Neural-network predictions.

crystal & space group & method & spin polarisation of the current [%] \\
\hline
tetragonal FeMg₁₂Ga₃ intermetallic & No. 123 & ML-r²SCAN & 28 \\